{"formula": "CaF6Ir", "sg": "C2/m, No. 12", "xc": "ML-r2SCAN+rVV10 shifted to the HSE06 gap", "refractive index n (λ = 589 nm)": 1.61}
{"formula": "AcCdKO12S3", "sg": "R-3c, No. 167", "xc": "ML-r2SCAN shifted to the HSE06 gap", "refractive index n (λ = 589 nm)": 1.60}
{"formula": "O6ScWY", "sg": "P-31c, No. 163", "xc": "ML-r2SCAN shifted to the HSE06 gap", "refractive index n (λ = 589 nm)": 2.16}
{"formula": "RaY4Si5O17", "sg": "P21/m", "xc": "ML-r2SCAN shifted to the HSE06 gap", "refractive index n (λ = 589 nm)": 1.73}
{"formula": "Ga2I6PbSr", "sg": "R3, No. 146", "xc": "ML-r2SCAN+U+rVV10 shifted to the HSE06 gap", "refractive index n (λ = 589 nm)": 2.40}
{"formula": "MgSnSb2", "sg": "I-42d", "xc": "ML-r2SCAN+rVV10 shifted to the HSE06 gap", "refractive index n (λ = 589 nm)": 4.21}
{"formula": "Li4S3Se5SiTh2", "sg": "P2_1/c, No. 14", "xc": "ML-r2SCAN shifted to the HSE06 gap", "refractive index n (λ = 589 nm)": 2.57}
{"formula": "Ag2BeGe2O6", "sg": "Pmma, No. 51", "xc": "ML-r2SCAN shifted to the HSE06 gap", "refractive index n (λ = 589 nm)": 1.94}
{"formula": "Cl4F3GaRb2Tl2", "sg": "Pmc2_1, No. 26", "xc": "ML-r2SCAN shifted to the HSE06 gap", "refractive index n (λ = 589 nm)": 1.77}
{"formula": "rubidium iodide", "sg": "Fm-3m, No. 225", "xc": "ML-r2SCAN shifted to the HSE06 gap+SOC", "refractive index n (λ = 589 nm)": 1.73}
{"formula": "soda ash", "sg": "P6_3/mcm, No. 193", "xc": "ML-r2SCAN shifted to the HSE06 gap", "refractive index n (λ = 589 nm)": 1.52}
{"formula": "C21H21OP", "sg": "R3, No. 146", "xc": "ML-r2SCAN+rVV10 shifted to the HSE06 gap", "refractive index n (λ = 589 nm)": 1.80}